Estimates, from a fitted model

# ML-estimated static dielectric constant ε(0)
titanium zirconium lead oxide (Ti0.57Zr0.43PbO3): 333
Ti0.25Zr0.25Hf0.25Ge0.005Sn0.245O2: 26.8
CsCoP3O9: 5.9
TiAs2S7: 16.7
Bi0.43Y0.57VO4: 22.8
samarium zirconium niobium oxide (SmZr3NbO10): 26.9
Ba2Mg0.85Mn0.15WO6: 20.0
magnesium chromium oxide (Mg1.3Cr1.7O4): 9.1
AlSbTiO6: 20.0
NaVH2O2: 7.5
Cs0.4Rb0.6F: 7.3
Ba2Bi2Te3O2: 42.9
Ho2Te2O: 19.7
Pb2MnSi2O7: 15.4
H2K2Cr10O17: 11.0
K2NiSeO4Br2: 6.1
Ba2FeCl6: 9.1
Na3Sr4As3H12O19: 7.8
Sr2CuGe2O7: 8.8
Ba2Ho0.85Sc0.15NbCe0.018O6.036: 41.4
titanium tin lead oxide (Ti0.12Sn0.88PbO3): 89
NbFeI5Br2: 8.1
lead strontium titanium oxide (PbSr3Ti4O12): 458
CoO3Sn: 11.7